- SrCa3Ge2 in Pmc21, As on Ge's site: ML-r²SCAN with HSE06 band edges (remark: further charges may be stable) transition level above valence band (+1/0) 0.80 eV
- N-terminated diamond(110) covered by ZrGa$_2$: ML-r²SCAN interface energy 4.93 J/m²
- Hf6NiSi2 in P-62m: ML-r²SCAN plasma frequency 3.62 eV
- Ge$_3$P$_4$ in Imm2, no. 44, missing P atom: ML-r²SCAN with HSE06 band edges (remark: further charges may be stable) transition level above valence band (0/-1) 0.32 eV
- Ca5Au2 on In2AsP(001): ML-r²SCAN interface energy -1.57 J/m²
- Y3Ag3Te4Se2 in P-1: ML-r²SCAN and r²SCAN+rVV10 electronic permittivity 9.2
- amorphous B$_{0.7}$La$_{0.17}$Hf$_{0.13}$O$_{1.57}$: ML-r²SCAN (remark: a learned potential made the glass) static dielectric constant 9.1
- Zn20Te7 in R-3, (11-23) surface: ML-r²SCAN work function 4.28 eV
- amorphous Ge82Al18 oxide: ML-r²SCAN+rVV10 (remark: a learned potential made the glass) density 3.59 g/cm³
- ZnAl$_2$S$_4$ homobilayer: ML-r²SCAN+rVV10 (remark: this method failed a lab check) work of separation 0.449 J/m²
- antifluorite Rh$_2$P(100) contact on cubic AlP(110): ML-r²SCAN+rVV10 with HSE06 band edges (remark: this method failed a lab check) electron barrier 0.84 eV
- CuC10Br2H8I2Cl2 in P-1: ML-r²SCAN+rVV10 formation energy -0.06 eV/atom